Estimated by a model fitted to DFT

V3Sb(100) [Pm-3n] grown on Re(0001) [P6_3/mmc] by ML-estimated r2SCAN+rVV10 → work of separation W_sep 4.52 J m-2
CuAl(10-1) [C2/m] grown on NbN(10-11) [P-6m2] by ML-estimated r2SCAN+rVV10 → work of separation W_sep 3.07 J m-2
La(111) on a corundum-type Al2O3(0001) substrate by ML-estimated r2SCAN+rVV10 (remark: this method failed a lab check: a work of adhesion's change between two substrates) → work of separation W_sep 1.9 J m-2
Y3Ge5(011) [Fdd2] grown on BaTe3(001) [P-42_1m] by ML-estimated r2SCAN+rVV10 (remark: this method failed a lab check: work of separation) → work of separation W_sep 0.93 J m-2
Pm-3m RuAl(100) on Fm-3m Pb(111) by ML-estimated r2SCAN+rVV10 → work of separation W_sep 3.25 J m-2
BeO(11-20) [P6_3mc] grown on RbCaF3(110) [Pm-3m] by ML-estimated r2SCAN+rVV10 → work of separation W_sep 0.92 J m-2
I41md TaP(001) on Fd-3m LiGa(100) by ML-estimated r2SCAN+rVV10 → work of separation W_sep 3.21 J m-2
KBrO3(11-20) [R3m] grown on AgAlS2(110) [I-42d] by ML-estimated r2SCAN+rVV10 → work of separation W_sep 0.71 J m-2
C(111) [Fd-3m] grown on BaZrO3(100) [Pm-3m] by ML-estimated r2SCAN+rVV10 → work of separation W_sep 1.27 J m-2
RbF(100) [Fm-3m] grown on InGaSb2(001) [P-4m2] [zincblende (100)] by ML-estimated r2SCAN+rVV10 → work of separation W_sep 0.41 J m-2
Pt2Ge(10-10) [P-62m] grown on MgAu(110) [Pm-3m] by ML-estimated r2SCAN+rVV10 → work of separation W_sep 2.57 J m-2
Dy(10-10) [P6_3/mmc] grown on Mn3Ga(001) [I4/mmm] by ML-estimated r2SCAN+rVV10 → work of separation W_sep 2.63 J m-2
YNiBi(110) [F-43m] grown on CsICl2(01-12) [R-3m] by ML-estimated r2SCAN+rVV10 → work of separation W_sep 1.63 J m-2
KMgH3(100) [Pm-3m] grown on AlInP2(100) [P-4m2] [zincblende (110)] by ML-estimated r2SCAN+rVV10 → work of separation W_sep 0.58 J m-2
P4/mmm PdHg(110) on P21/c NdCuS2(001) by ML-estimated r2SCAN+rVV10 (remark: this method failed a lab check: work of separation) → work of separation W_sep 0.98 J m-2
NdTe(100) [Fm-3m] grown on Ca3PN(110) [Pm-3m] by ML-estimated r2SCAN+rVV10 (remark: this method failed a lab check: work of separation) → work of separation W_sep 0.86 J m-2
Cu3AsS4(110) [Pmn2_1] grown on AlN(10-10) [P6_3mc] by ML-estimated r2SCAN+rVV10 → work of separation W_sep 0.94 J m-2
Re(10-10) [P6_3/mmc] grown on YGe3(001) [Cmcm] by ML-estimated r2SCAN+rVV10 → work of separation W_sep 3.36 J m-2
Ta2Se(001) [P4/nmm] grown on Li2CN2(101) [I4/mmm] by ML-estimated r2SCAN+rVV10 (remark: this method failed a lab check: work of separation) → work of separation W_sep 0.35 J m-2
Fm-3m TaN(100) on Cmcm Hf3AlN(001) by ML-estimated r2SCAN+rVV10 → work of separation W_sep 3.27 J m-2
Pm-3m UO3(110) on I-42d MgSiAs2(101) by ML-estimated r2SCAN+rVV10 → work of separation W_sep 1.08 J m-2
HfPdSn(110) [F-43m] grown on TmNiSb(110) [F-43m] by ML-estimated r2SCAN+rVV10 → work of separation W_sep 3.58 J m-2
Fddd TiSi2(010) on P4/mbm Hf3Si2(100) by ML-estimated r2SCAN+rVV10 → work of separation W_sep 3.68 J m-2
WSe2(0001) [P6_3/mmc] grown on BAs(110) [F-43m] by ML-estimated r2SCAN+rVV10 → work of separation W_sep 0.33 J m-2